cubic CoNiCuRh (F-43m) | ML-r²SCAN | C_abs/V of a small sphere in water (700–1350 nm): 3.40 μm²/μm³
Au5Zn6In (Immm) | ML-r²SCAN | C_abs/V of a small sphere in water (700–1350 nm): 2.13 μm²/μm³
cubic RhIrZnGe (F-43m) | ML-r²SCAN | C_abs/V of a small sphere in water (700–1350 nm): 6.40 μm²/μm³
rhombohedral Ti2V4ZnGaC4 (R-3) | ML-r²SCAN | C_abs/V of a small sphere in water (700–1350 nm): 4.88 μm²/μm³
Na4NbO4 (I-42m) | ML-r²SCAN | C_abs/V of a small sphere in water (700–1350 nm): 9.8 μm²/μm³
tetragonal Y5In2As (I4/mcm) | ML-r²SCAN | C_abs/V of a small sphere in water (700–1350 nm): 6.16 μm²/μm³
tetragonal Ca2Ni3ZnSi4 (P-4m2) | ML-r²SCAN | C_abs/V of a small sphere in water (700–1350 nm): 6.12 μm²/μm³
trigonal CaY3Ag24 (P-31m) | ML-r²SCAN | C_abs/V of a small sphere in water (700–1350 nm): 2.71 μm²/μm³
orthorhombic AgSnGeMoS4 (Pmn2_1) | ML-r2SCAN+rVV10 | C_abs/V of a small sphere in water (700–1350 nm): 4.00 μm²/μm³
triclinic Cu3Ge12Ir5Au2Se18 (P-1) | ML-r²SCAN | C_abs/V of a small sphere in water (700–1350 nm): 2.68 μm²/μm³
trigonal Sc9Tl3C2 (P-3m1) | ML-r²SCAN | C_abs/V of a small sphere in water (700–1350 nm): 4.25 μm²/μm³
tetragonal TiHCl (I4/mmm) | ML-r2SCAN+rVV10 | C_abs/V of a small sphere in water (700–1350 nm): 7.01 μm²/μm³
monoclinic Hf5TiReNiPd (Pm) | ML-r²SCAN | C_abs/V of a small sphere in water (700–1350 nm): 4.64 μm²/μm³
hexagonal Sc3PtGa3Ge2 (P-62m) | ML-r²SCAN | C_abs/V of a small sphere in water (700–1350 nm): 4.22 μm²/μm³
Ti2PdAl3 (P63/mmc) | ML-r²SCAN | C_abs/V of a small sphere in water (700–1350 nm): 4.95 μm²/μm³
cubic CaAl5 (F-43m) | ML-r²SCAN | C_abs/V of a small sphere in water (700–1350 nm): 2.04 μm²/μm³
orthorhombic Ni4Ag (Immm) | ML-r²SCAN | C_abs/V of a small sphere in water (700–1350 nm): 3.50 μm²/μm³
tetragonal YTi4As (P4/mmm) | ML-r²SCAN | C_abs/V of a small sphere in water (700–1350 nm): 4.89 μm²/μm³
tetragonal Ca2AgRuSi2 (P-4m2) | ML-r²SCAN | C_abs/V of a small sphere in water (700–1350 nm): 6.48 μm²/μm³
orthorhombic Sc2MgHf (Pmm2) | ML-r²SCAN | C_abs/V of a small sphere in water (700–1350 nm): 5.12 μm²/μm³
Ca4Mn3Ge (R-3m) | ML-r²SCAN | C_abs/V of a small sphere in water (700–1350 nm): 7.12 μm²/μm³
cubic La4Rh3Pt (Pm-3m) | ML-r²SCAN | C_abs/V of a small sphere in water (700–1350 nm): 5.72 μm²/μm³
Sn5Ru3 (I4/mcm) | ML-r²SCAN | C_abs/V of a small sphere in water (700–1350 nm): 4.74 μm²/μm³
monoclinic Ca4Pt2Ag5 (P2/m) | ML-r²SCAN | C_abs/V of a small sphere in water (700–1350 nm): 7.23 μm²/μm³